Estimates, from a fitted model

Columns: ML-estimated elastic modulus [GPa]; ML-estimated highest Γ-point phonon frequency [wavenumbers]
Al2(MnSi)3 224, 470
Sr2Ti2C3N 153, 1200
cubic Sr0.63Cd0.37H0.24O2 (Pa-3, #205) 76, 1700
Pd2ScAl 116, 280
Mo0.53Ru0.47 298, 210
Pd0.9557In0.0443 129, 220
Zn2.97Y0.03As2 74, 250
Ta2C0.6895N0.2955 364, 710
tetragonal GaSn2 (I4/mcm, #140) 61, 160
BaErRu4As4 141, 290
Ca2NiRhC2 111, 1100
Ti0.12V0.88C 466, 740
MgB1.6C0.4 279, 930
Ta0.2112Ti0.54Nb0.0088V0.24C 484, 740
Nb2Fe3C3N2 343, 860
hexagonal Ta0.17Fe0.83 (P6_3/mmc, #194) 250, 340
Fe5Si0.87Ge0.13B2 267, 620
MgSb 58, 240
Pr5AlO9 145, 680
Ti0.72Zr0.28B2 555, 860
Ta0.03Ti0.97C 463, 600
Sr5Bi3 47.6, 150
Cu2Ga0.06Ge0.94Se3 56, 280
hexagonal Nb0.29Zr0.71B2 (P6/mmm, #191) 538, 810
EuAg5C4SN2O7 41.3, 1700
Co0.25Ir0.75C0.98 273, 910
MgSnO3 228, 670
B0.0025S0.9975 14.8, 540
Ti0.1W0.9C 590, 740
NbCu2 202, 250
Ta9Ti2V8N (Fm-3m) 193, 510
La4Co2Pd5 74, 200